Surrogate-model predictions

ML-estimated r²SCAN+rVV10 gives Zn(0001) grown on GeSe(001) (remark: this method failed a lab check: work of separation) an interfacial work of separation of 0.54 J m-2.
ML-estimated r²SCAN+rVV10 gives Pnnm PtGe2(110) on Fm-3m HoS(100) an interfacial work of separation of 1.44 J m-2.
ML-estimated r²SCAN+rVV10 gives F-43m InSb(100) on P42/mnm SnO2(110) an interfacial work of separation of 1.09 J m-2.
ML-estimated r²SCAN+rVV10 predicts that InSe(0001) (P-6m2) grown on hexagonal CdS(0001)A has an interfacial work of separation of 0.28 J m-2.